Output of a DFT surrogate for known or invented materials (not calculations):

ML-DFT-HSE06 predicts that amorphous Ge16As21Te18Se45 (at.%) (remark: a learned potential made the glass) has an estimated bandgap without tail states of 1.92 eV.